Machine-learning estimates, not calculations

| Formula | Method | Work of separation W_sep [J/m²] |
|---|---|---|
| P-6m2 ZrTe(10-11)/I4/mmm TiAl3(112) junction | ML-predicted r2SCAN+rVV10 | 2.48 |